Q: What does ML-r²SCAN+rVV10 with HSE06 band edges give for the Ar (110)/CsS (011) heterointerface?
A: The valence band offset E_v(film) − E_v(substrate) is -7.2 eV.

Task: estimate the ML-DFT (r2SCAN) result for La12Ga9Ni2Pt [Pmm2].
Answer: heat of formation -0.6 eV/atom

Task: estimate the ML-DFT (r2SCAN) result for a-NiIrH (atomic ratio Ni:Ir:H = 36:10:54, ρ = 1.725 g/cm³) (remark: a learned potential made the glass).
Answer: DC dielectric constant 12

Task: estimate the ML-DFT (r2SCAN) result for KZn2At5 [Pnma].
Answer: optical dielectric constant calculated with r2SCAN 4.7

Task: estimate the ML-r²SCAN with HSE06 band edges result for S(i) in MgCaS2 [Pmc2_1] (in the growth that favours it most) (remark: further charges may be stable).
Answer: energy of defect formation with the Fermi level at the gap centre 1.0 eV

Q: What does ML-r²SCAN with HSE06 band edges give for c-BN (001) contacted by Sc3CoC4 (remark: this method failed a lab check)?
A: The n-SBH is 3.1 eV.

Task: estimate the ML-r²SCAN with HSE06's shift result for a-Y–Mg–O (28.7 at.% Y, 14.1 at.% Mg and 57.2 at.% O) (remark: a learned potential made the glass; this method failed a lab check).
Answer: estimated E_Tauc 5.1 eV

Task: estimate the ML model of a dielectric-dependent hybrid with spin–orbit coupling result for the β-AlInxGa1−xO3 (x = 0.25)/β-(InxGa1−x)2O3 (x = 0.125) interface (substrate: β-Al0.75Ga1.25O3(−201)) (remark: this method failed a lab check).
Answer: conduction band offset E_c(second layer) − E_c(first layer) -0.7 eV

Task: estimate the ML-DFT (r2SCAN) result for a dilute W solute in Nb [Im-3m].
Answer: solution energy referenced to the solute's elemental chemical potential 0.0 eV

Q: What does ML-DFT (r2SCAN) give for the (116) surface of K2O2 [I41/acd]?
A: The VBM depth below vacuum is 2.1 eV.

Task: estimate the ML-DFT (r2SCAN) result for SrCaAgF5 [Pna21].
Answer: shear modulus 22 GPa

Q: What does ML-DFT (r2SCAN) give for InAs (110) contacted by VIr?
A: The interface energy is 1.2 J m-2.